Task: estimate the ML-r²SCAN result for amorphous silicon boron oxynitride (Si0.58B0.42O0.952N0.559) (remark: a learned potential made the glass).
Answer: total dielectric constant (electronic + ionic) 4.72

Q: What does ML-r²SCAN give for amorphous B0.59Ge0.25Si0.11Zn0.05Ox (remark: a learned potential made the glass)?
A: The total dielectric constant (electronic + ionic) is 4.37.

Q: What does ML-r²SCAN give for amorphous aluminum boron oxide (B/(Al+B) = 0.17) (remark: a learned potential made the glass)?
A: The total dielectric constant (electronic + ionic) is 7.7.

Q: What does ML-r²SCAN give for amorphous Ti0.41Hf0.31B0.14W0.14Ox (remark: a learned potential made the glass)?
A: The total dielectric constant (electronic + ionic) is 17.5.